Estimated by a model fitted to DFT

P21/c MoO2(010) on C2/c SrGa4O7(100) by ML-predicted r2SCAN+rVV10 (remark: this method failed a lab check: work of separation) → work of interfacial separation 1.54 J m-2
YPtSb(110) covered by HfH₂(112) by ML-predicted r2SCAN+rVV10 (remark: this method failed a lab check: work of separation) → work of interfacial separation 2.57 J m-2
ZrSiSe(001) covered by CoGe₂(201) by ML-predicted r2SCAN+rVV10 → work of interfacial separation 0.47 J m-2
Mo₅Si₃(101) covered by ZrGe(010) by ML-predicted r2SCAN+rVV10 → work of interfacial separation 3.24 J m-2
Fm-3m LaTe(100) on Pnma YF3(010) by ML-predicted r2SCAN+rVV10 (remark: this method failed a lab check: work of separation) → work of interfacial separation 0.4 J m-2
Pm-3m HfRu(111) on R-3m NaLuS2(10-14) by ML-predicted r2SCAN+rVV10 (remark: this method failed a lab check: work of separation) → work of interfacial separation 1.81 J m-2
BaSb₂O₆(10-11) covered by CoGe₂(201) by ML-predicted r2SCAN+rVV10 (remark: this method failed a lab check: work of separation) → work of interfacial separation 1.21 J m-2
HgCdTe₂(001) [zincblende (100)] covered by hexagonal CdS(10-10) by ML-predicted r2SCAN+rVV10 → work of interfacial separation 0.34 J m-2
Sr(111)/FeB-structured ZrSi(111) interface by ML-predicted r2SCAN+rVV10 (remark: this method has passed no lab check, and failed one on pairs that react) → work of separation (WoS) 1.56 J m-2
Rb₃AuO(110) covered by SrTl(110) by ML-predicted r2SCAN+rVV10 (remark: this method failed a lab check: work of separation) → work of interfacial separation 0.82 J m-2
BaMg₂P₂(0001) covered by Al₅C₃N(0001) by ML-predicted r2SCAN+rVV10 → work of interfacial separation 0.71 J m-2
Mo(110) covered by Ti₂O(01-11) by ML-predicted r2SCAN+rVV10 → work of interfacial separation 3.86 J m-2
Bi(0001)/ZrO2-terminated cubic perovskite-structured BaZrO₃(001) interface by ML-predicted r2SCAN+rVV10 (remark: this method failed a lab check: a work of adhesion's change between two substrates) → work of separation (WoS) 0.45 J m-2
YTaO₄(001) covered by ZrGe(010) by ML-predicted r2SCAN+rVV10 (remark: this method failed a lab check: work of separation) → work of interfacial separation 1.53 J m-2
AgMg(110)/rock salt-structured TiN(001) interface by ML-predicted r2SCAN+rVV10 (remark: this method has passed no lab check, and failed one on pairs that react) → work of separation (WoS) 1.17 J m-2
Si₂N₂O(010) covered by Ti₂O₃(0001) by ML-predicted r2SCAN+rVV10 (remark: this method failed a lab check: work of separation) → work of interfacial separation 2.86 J m-2
Pnma Ni2Si(001) on Cmcm AgCuS(010) by ML-predicted r2SCAN+rVV10 (remark: this method failed a lab check: work of separation) → work of interfacial separation 1.98 J m-2
Pm-3m TbHg(111) on Pnnm RuSb2(110) by ML-predicted r2SCAN+rVV10 (remark: this method failed a lab check: work of separation) → work of interfacial separation 2.43 J m-2
P21/m TaS3(10-1) on I41md NbAs(001) by ML-predicted r2SCAN+rVV10 → work of interfacial separation 2.17 J m-2
YZn(110) covered by Nb₄N₅(001) by ML-predicted r2SCAN+rVV10 → work of interfacial separation 2.68 J m-2
P42/mnm CoGa3(001) on Pbcn Rh2S3(100) by ML-predicted r2SCAN+rVV10 (remark: this method failed a lab check: work of separation) → work of interfacial separation 2.25 J m-2
Nb₃Ge(111) covered by LiZn(111) by ML-predicted r2SCAN+rVV10 → work of interfacial separation 2.76 J m-2
InN(0001)A covered by YGe₃(001) by ML-predicted r2SCAN+rVV10 (remark: this method failed a lab check: work of separation) → work of interfacial separation 2.22 J m-2
Pm-3m YbPd(110) on C2/m CuAl(001) by ML-predicted r2SCAN+rVV10 → work of interfacial separation 2.44 J m-2